Machine-learning estimates, not calculations

| crystal | space group | case | functional | remark | result |
|---|---|---|---|---|---|
| ferroelectric orthorhombic hafnium oxide | - | Hf-site Lu next to Hf-site Y | ML-HSE06 | shallow levels aren't counted | transition level below conduction band (+2/+1) 5.69 eV |
| AlN (aluminum nitride) | - | N-site Br next to Al-site Nb | ML-estimated HSE06 | shallow levels aren't counted | transition level below conduction band (+4/+3) 3.44 eV |
| InGaZnO4 (IGZO) | P2/m, #10 | Zn-site Li next to Ga-site Mn, compositionally ordered alloy | ML-HSE06 | shallow levels aren't counted | transition level below conduction band (+1/0) 2.25 eV |
| rutile germanium dioxide | P42/mnm, #136 | O-site P next to Ge-site Zn | ML-estimated HSE06 | shallow levels aren't counted | transition level below conduction band (-1/-2) 1.31 eV |